Task: estimate the ML-r2SCAN + SOC result for hexagonal Ra2Zn2As2O in P6_3/mmc, hexagonal.
Answer: spin splitting of the valence band 0.0 meV

Task: estimate the ML-r2SCAN + SOC result for Sn3Al10SiO20 in C2/m.
Answer: spin splitting of the valence band 0.0 meV

Task: estimate the ML-r2SCAN + SOC result for monoclinic ZnSbO2Cl in P2_1/m, monoclinic.
Answer: spin splitting of the valence band 0.0 meV

Task: estimate the ML-r2SCAN + SOC result for cubic Ge(CN2)2 in Pn-3m, cubic.
Answer: spin splitting of the valence band 0.0 meV